Formula  Symmetry  Case  Theory  Phonon thermal diffusivity [mm²/s]
C6H24N4O8  P-1  T = 300 K  ML-r2SCAN  0.8